# Surrogate-model predictions for known or invented materials

At the ML-DD-RSH-CAM level, a sulfur monovacancy (V(S)) in K2TmMg4Sc3S11 (P-3m1) (remark: further charges may be stable; 4f levels left out) shows a transition level above valence band (0/-1) of 3.72 eV. According to ML-DFT-r2SCAN, BaPdAl9 (P63/mmc) has a formation energy of -0.30 eV/atom.